Approximate values from a learned model for possibly hypothetical materials (not calculations):

With ML-r2SCAN shifted to the HSE06 gap, we obtain for K7BaY2B15O30 in R32 a Δn(589 nm) of 0.006.